Rough figures, taken from calculations and perturbed at random.

Modelling substitutional Se on Ge or Si sites at the Si0.5Ge0.5/Si(110) interface (1.19×10¹⁴ per cm²) (remark: the alloy is an ordered stand-in) with approximate r²SCAN, one finds that the energy change on moving the impurity from bulk silicon to the interface is -0.2 eV.
When substitutional Al on Ge or Si sites at the Si0.5Ge0.5/Si(111) interface (1.95×10¹⁴ per cm²) (remark: the alloy is an ordered stand-in) is treated with approximate r²SCAN, the segregation energy from bulk Si0.5Ge0.5 is about 0.08 eV.
Within the approximate HSE06 approximation, the segregation energy from bulk GaAs for interfacial Sc occupying Ga or In lattice sites in the In0.25Ga0.75As/GaAs(001) heterostructure (1.56×10¹⁴ per cm²) takes the value about -0.3 eV.
With exchange and correlation described by approximate r²SCAN, the segregation energy from bulk In0.5Al0.5As for interfacial Sc occupying Al or In lattice sites in the In0.5Al0.5As/InP(001) heterostructure (1.43×10¹⁴ per cm²) is -0.12 eV.
Entry for interstitial chlorine at the interface of Si0.5Ge0.5 grown on (001)-oriented silicon (1.69×10¹⁴ per cm²) (remark: the alloy is an ordered stand-in): approximate r²SCAN segregation energy from bulk Si0.5Ge0.5 = 0.0 eV.
Approximate r²SCAN | substitutional Te on Ge or Si sites at the Ge/Si0.25Ge0.75(001) interface (1.59×10¹⁴ per cm²) (remark: the alloy is an ordered stand-in) | energy change on moving the impurity from bulk germanium to the interface | -0.03 eV
Here the segregation energy from bulk Si0.5Ge0.5 for interstitial oxygen at the interface of Si0.5Ge0.5 grown on (001)-oriented germanium (1.55×10¹⁴ per cm²) (remark: the alloy is an ordered stand-in) is given by approximate HSE06 as -0.06 eV.
What does approximate HSE06 give for the energy change on moving the impurity from bulk germanium to the interface of P in place of Ge at the interface of GaAs on Ge(110) (1.46×10¹⁴ per cm²)? -0.2 eV.
With exchange and correlation described by approximate r²SCAN, the energy change on moving the impurity from bulk silicon to the interface for O_i at the Ge/Si(001) heterointerface (1.69×10¹⁴ per cm²) (remark: a nearly equal site gives another shift) is about 0.01 eV.
The predicted segregation energy from bulk Al0.25Ga0.75As for interfacial Zn occupying Al or Ga lattice sites in the Al0.25Ga0.75As/GaAs(001) heterostructure (0.78×10¹⁴ per cm²), using approximate r²SCAN, is -0.02 eV.
